ML-r2SCAN+U predicts that TmMn(BO3)2 (space group P-1, #2) (300 K) has an isotopically pure lattice thermal conductivity of 7.4 W/(m K). ML-DFT-r2SCAN gives copper gold sulfide (Cu3AuS2) (space group P1, #1) (300 K) an isotopically pure lattice thermal conductivity of 0.93 W/(m K).